According to ML-DFT (r2SCAN), YIn7 (R-3) has a plasma energy ħω_p of 5.51 eV.